Surrogate-model predictions

We ran surrogate HSE06 on the nearest-neighbour pair of substitutional Zn on the Al site and a single Cd atom replacing Al in wurtzite AlN [P63mc] and found that its pair binding energy at total charge -1 is 0.27 eV.